Estimated by a model fitted to DFT

Task: estimate the ML-HSE06 result for the Nb_Hf-F_i complex in monoclinic HfO2.
Answer: stabilization energy of the pair in Nb_Hf(-1) + F_i(-1) → Nb_Hf–F_i(-2) -0.03 eV

Q: What does ML-predicted HSE06 give for a lutetium atom occupying a silicon site next to a V_Si vacancy in 3C-SiC (F-43m) (remark: shallow levels aren't counted)?
A: The 0/-1 level relative to the VBM is 1.12 eV.

Task: estimate the estimated HSE06 result for Si substituting for O directly beside one Fe atom in place of a host Al atom in α-Al2O3 (remark: shallow levels aren't counted).
Answer: position of the +5/+3 level above the VBM 1.73 eV